{"formula": "Immm CsO(010)/Fm3̄m SrF₂(110) stack, coincidence cell 2", "xc": "ML-r²SCAN+rVV10 with HSE06 band edges", "valence band lineup (film measured from the substrate) [eV]": 5.3}
{"formula": "MoNi3 on BAs(001)", "xc": "ML-DFT-r2SCAN", "energy per unit interface area [J/m2]": 1.1}